{"compound": "a-Ga-C-Sb (24 at.% C and 15 at.% Sb, balance Ga)", "method": "ML-r²SCAN+D3", "remark": "a learned potential made the glass", "formation energy [eV/atom]": -0.53}
{"compound": "amorphous Si14Se10Te76", "method": "ML-r²SCAN+D3", "remark": "a learned potential made the glass", "formation energy [eV/atom]": 0.04}
{"compound": "amorphous Ga13S87", "method": "ML-r²SCAN+D3", "remark": "a learned potential made the glass", "formation energy [eV/atom]": -0.12}
{"compound": "melt-quenched amorphous magnesium silicon aluminum oxide (Mg0.46Si0.4Al0.14O1.47)", "method": "ML-r2SCAN", "remark": "a learned potential made the glass", "formation energy [eV/atom]": -2.95}
{"compound": "amorphous Si64Sc20Y16 oxynitride with 30% N", "method": "ML-r2SCAN", "remark": "a learned potential made the glass", "formation energy [eV/atom]": -2.59}
{"compound": "melt-quenched amorphous S-Ge-Te-Sb (28 at.% Ge, 10 at.% Te and 8 at.% Sb, balance S)", "method": "ML-r²SCAN+D3", "remark": "a learned potential made the glass", "formation energy [eV/atom]": -0.21}
{"compound": "melt-quenched amorphous Sc27.1Si14.6O35.6N22.8", "method": "ML-r2SCAN", "remark": "a learned potential made the glass", "formation energy [eV/atom]": -2.59}
{"compound": "melt-quenched amorphous Se-Ge-Te-Ga-As (24 at.% Ge, 21 at.% Te, 12 at.% Ga and 9 at.% As, balance Se)", "method": "ML-r²SCAN+D3", "remark": "a learned potential made the glass", "formation energy [eV/atom]": -0.16}
{"compound": "melt-quenched amorphous Se-Te-As-Ge (20 at.% Te, 19 at.% As and 6 at.% Ge, balance Se)", "method": "ML-r²SCAN+D3", "remark": "a learned potential made the glass", "formation energy [eV/atom]": 0.00}
{"compound": "melt-quenched amorphous Se-As-Ge (11 at.% As and 9 at.% Ge, balance Se)", "method": "ML-r²SCAN+D3", "remark": "a learned potential made the glass", "formation energy [eV/atom]": -0.02}
{"compound": "melt-quenched amorphous S-Ge (26 at.% Ge, balance S)", "method": "ML-r²SCAN+D3", "remark": "a learned potential made the glass", "formation energy [eV/atom]": -0.19}
{"compound": "melt-quenched amorphous Ge-Se-Te-As (24 at.% Se, 19 at.% Te and 11 at.% As, balance Ge)", "method": "ML-r²SCAN+D3", "remark": "a learned potential made the glass", "formation energy [eV/atom]": 0.00}
{"compound": "melt-quenched amorphous Si22.3La15.3Ti1.6O41.4N19.5", "method": "ML-r2SCAN", "remark": "a learned potential made the glass", "formation energy [eV/atom]": -2.64}
{"compound": "melt-quenched amorphous silicon titanium yttrium oxide (Si0.57Ti0.28Y0.15O1.925)", "method": "ML-r2SCAN", "remark": "a learned potential made the glass", "formation energy [eV/atom]": -3.08}
{"compound": "melt-quenched amorphous Si31.4Ta4.7O42.8N21.1", "method": "ML-r2SCAN", "remark": "a learned potential made the glass", "formation energy [eV/atom]": -2.18}
{"compound": "amorphous Si55Al26Sr19 oxide", "method": "ML-r2SCAN", "remark": "a learned potential made the glass", "formation energy [eV/atom]": -3.08}